Estimates for ideal, clean interfaces

| compound | functional | remark | separation work [J/m^2] |
|---|---|---|---|
| P42/mnm TaO2(100) on P-62m Pd2Si(0001) | ML-predicted r²SCAN+rVV10 | - | 1.28 |
| Pbcn V₂C(010) on Pnma Ca₂Si(100) | ML-predicted r²SCAN+rVV10 | this method failed a lab check: work of separation | 1.91 |
| P6/mmm SrAg5(10-10) on P63/mmc Mg(0001) | ML-predicted r²SCAN+rVV10 | - | 1.57 |
| I-43m Li₃NbO₄(110) on Pm-3m BaSnO₃(110) | ML-predicted r²SCAN+rVV10 | - | 0.99 |
| Pm-3m VIr₃(100) on F-43m CdSe(100) | ML-predicted r²SCAN+rVV10 | this method failed a lab check: work of separation | 2.94 |
| Pnnm PtO2(010) on Fm-3m RbI(110) | ML-predicted r²SCAN+rVV10 | - | 0.4 |
| Fm-3m Ir(100) on R-3m KErS₂(10-11) | ML-predicted r²SCAN+rVV10 | this method failed a lab check: work of separation | 1.54 |
| Pnma YCuS₂(100) on Imma Zn₂SnO₄(001) [spinel (100)] | ML-predicted r²SCAN+rVV10 | - | 1.04 |
| Cmcm TaB(010) on P6/mmm LaCu2(0001) | ML-predicted r²SCAN+rVV10 | - | 4.12 |
| P4/mmm CuAu(101) on P63mc CdSe(0001)A | ML-predicted r²SCAN+rVV10 | this method failed a lab check: work of separation | 0.91 |
| R-3m RbSmO2(0001) on P21/c NdCuS2(001) | ML-predicted r²SCAN+rVV10 | - | 0.56 |
| Fd-3m CoCr₂O₄(100) on Fd-3m ZnGa₂O₄(100) | ML-predicted r²SCAN+rVV10 | - | 5.1 |
| P6₃/mmc Pt₂Si₃(0001) on Fm-3m ZrN(100) | ML-predicted r²SCAN+rVV10 | - | 2.37 |
| C2/m TaSb₂(10-1) on Im-3m Fe(110) | ML-predicted r²SCAN+rVV10 | - | 2.52 |
| Cmcm CaAg(111) on Pm-3m LaZn(111) | ML-predicted r²SCAN+rVV10 | - | 1.55 |
| I4/mcm TiSb₂(112) on P6₃/mmc Cr₂AlC(0001) | ML-predicted r²SCAN+rVV10 | - | 3.6 |